To the reader: each result here is what a machine-learned model estimates the named functional would give, not a calculation or measurement. Some random noise has been added.

In the case of a vanadium-on-Si substitution paired with the N interstitial in zinc-blende SiGe (modeled as an ordered alloy), the E_b (neutral pair from neutral constituents, positive = bound) from surrogate HSE06 is 2.7 eV.
If you need the binding energy (positive if they attract) (between neutral defects) for a vacancy of C next to interstitial Zn in 3C-SiC (F-43m), surrogate HSE06 gives 3.9 eV.
Note on Ge on the Si sublattice at the IrSi/Si(110) interface (remark: an idealized interface): energy of segregation (dopant at the optimal interface site minus dopant in the semiconductor) with surrogate r2SCAN is -0.1 eV.
Note on a vacant site bordered by two P and two Zn in substitutional positions in diamond cubic silicon (Fd3̄m, cubic) (remark: all defects neutral): total cluster binding energy with surrogate HSE06 is about 7.5 eV.
The surrogate HSE06 value of the E_bind (positive if bound) for neutral pair from neutral constituents for substitutional arsenic on the silicon site neighboring the carbon interstitial in zincblende Si₀.₅Ge₀.₅ (#216, long-range-ordered alloy) is 0.7 eV.
For the work of separation (relaxed separated slabs minus the joined interface, per unit area, with the impurity on its preferred side) for an interface holding F impurities at 3.3e14 cm⁻² between Pt(111) and VN(001) (remark: this method has passed no lab check, and failed one on pairs that react), the surrogate r²SCAN+rVV10 value is 0.76 J m⁻².
The binding energy (positive if they attract) (between neutral defects) obtained with surrogate HSE06 for a Pt interstitial defect adjacent to Mg incorporated on the Ga sublattice (Pt_{i}–Mg_{Ga}) in GaAs (gallium arsenide) is 1.0 eV.
Note that the surrogate HSE06 complex binding energy for neutral defects (> 0 is attractive) for Bi on O's site next to interstitial Ag in rhombohedral LaAlO3 (R-3c) is about 3.3 eV.
For In substituting for Si sitting between the Ga film and the Si(110) surface (remark: an idealized interface), surrogate r2SCAN gives the dopant segregation energy as -0.69 eV.
Density functional theory with surrogate HSE06 puts the incremental binding energy (separate cluster and interstitial minus the combined complex, all neutral) for one H atom in an interstitial position held at a vacancy with two Ga on neighbouring lattice sites in diamond cubic Si (No. 227) at about 2.4 eV.
Surrogate HSE06 puts the complex binding energy (neutral defects, positive means attraction) for a Mo–Co defect pair (Mo_i–Co_i) in Ge at 1.5 eV.
Checked the surrogate r²SCAN+rVV10 work of separation (relaxed, with the impurity staying on whichever surface gives the lower energy) for Mo-terminated Mo2B(001) covered first with N impurities at 6.5e14 cm⁻² and then with Mo(110) (remark: this method has passed no lab check, and failed one on pairs that react) and got 4.42 J m⁻².
The surrogate HSE06 number for the complex binding energy (isolated defects minus complex) for neutral pair from neutral constituents of a complex of Te at a substitutional site and Cr at a substitutional site in Ge (germanium) is 1.9 eV.
Our surrogate r²SCAN+rVV10 estimate of the relaxed interfacial work of separation for the Rh(111)-on-LaAlO3(10-10) interface carrying N impurities at 5.7e14 cm⁻² (remark: this method failed a lab check: a work of adhesion's change between two substrates) is 0.83 J m⁻².
Q: What is the surrogate HSE06 association energy (neutral pair from neutral constituents, positive = bound) for the complex formed by vanadium in an interstitial position and Cu in an interstitial position in GaN (gallium mononitride)? A: 1.03 eV.
Result for the S interstitial sitting between the Ta5B6 film and the Si(110) surface (remark: an idealized interface), surrogate r2SCAN level, interfacial segregation energy (energy at the preferred interface site, taking the semiconductor interior as zero): -1.85 eV.
Q: What is the surrogate r2SCAN best-site segregation energy for the Sc interstitial sitting between the Ir film and the Si(111) surface (remark: an idealized interface)? A: -3.19 eV.
Note that the surrogate r2SCAN segregation energy per atom (most stable interface position minus a position inside the semiconductor) for one Pd atom in an interstitial position at the interface between amorphous Zr0.9Y0.1O1.95 and Si(100) (remark: an idealized interface; a learned potential made the glass) is -0.6 eV.
